Learned estimates of DFT results for possibly hypothetical materials.

Calculations on tetragonal Ca2RuY8 in P4/mmm with ML-r²SCAN yield a Re(ε) at 633 nm of -3.6.
With ML-r²SCAN, we obtain for orthorhombic V12NiSn3 in Pmmm a Re(ε) at 633 nm of -0.5.
With ML-r²SCAN, we obtain for orthorhombic AlAg6Pd6 in Immm a Re(ε) at 633 nm of -8.0.
Calculations on orthorhombic AgPSi in Pnma with ML-r²SCAN yield a Re(ε) at 633 nm of 15.3.
Calculations on hexagonal Ca3AgAl3Si2 in P-62m with ML-r²SCAN yield a Re(ε) at 633 nm of 4.1.
With ML-r²SCAN, we obtain for orthorhombic GaTaO2 in Cmcm a Re(ε) at 633 nm of 1.0.
With ML-r²SCAN, we obtain for cubic Ru2HfGe in Fm-3m a Re(ε) at 633 nm of 20.7.
Calculations on orthorhombic La6Au5Zn in Pbam with ML-r²SCAN yield a Re(ε) at 633 nm of -6.4.
With ML-r²SCAN, we obtain for monoclinic Sc6Ge2N3S in C2/m a Re(ε) at 633 nm of 0.8.
With ML-r²SCAN, we obtain for cubic Zr2SiAsS2 in Ia-3 a Re(ε) at 633 nm of 9.2.
Calculations on MgZn3Sn in P21/m with ML-r²SCAN yield a Re(ε) at 633 nm of -25.4.
With ML-r2SCAN+rVV10, we obtain for tetragonal AgBaTeO in P4mm a Re(ε) at 633 nm of 1.4.